ML-r²SCAN+U and HSE06 predicts that Na3Mn(PO4)2 (P-1) has a total (electronic + ionic) dielectric constant of 8.3.

ML-r²SCANh predicts that KTl$_{14}$Ni$_{23}$Se$_{28}$S$_3$ (Fmmm, No. 69) has a total (electronic + ionic) dielectric constant of 23.0.

ML-DFT (r2SCAN) gives AgBiSiS$_4$ (I$\bar{4}$, No. 82) a total (electronic + ionic) dielectric constant of 23.7.

ML-r²SCAN and HSE06 gives Y$_2$MnO$_2$Se$_2$ (P$\bar{4}$m2, No. 115) a total (electronic + ionic) dielectric constant of 16.6.

ML-DFT (r2SCAN) gives Cs3LuV3BN8 (Pna21) a total (electronic + ionic) dielectric constant of 17.0.

ML-r²SCAN+U and HSE06 predicts that LiSrVF6 (R3m) has a total (electronic + ionic) dielectric constant of 8.4.

ML-DFT (r2SCAN) gives UN2 (Fm-3m) a total (electronic + ionic) dielectric constant of 70.

ML-r²SCAN and r²SCAN+rVV10 gives Ba$_2$TeS (R$\bar{3}$m, No. 166) a total (electronic + ionic) dielectric constant of 12.4.

ML-r²SCAN and r²SCAN+rVV10 predicts that Rb$_3$AuS$_2$ (R$\bar{3}$c, No. 167) has a total (electronic + ionic) dielectric constant of 5.95.

ML-DFT (r2SCAN) predicts that SrAu2F8 (I422) has a total (electronic + ionic) dielectric constant of 4.29.

ML-r²SCAN+U and HSE06 gives TlGaMoF$_6$ (C2, No. 5) a total (electronic + ionic) dielectric constant of 9.8.

ML-r²SCAN+U and HSE06 gives Al$_3$CrO$_6$ (P321, No. 150) a total (electronic + ionic) dielectric constant of 9.8.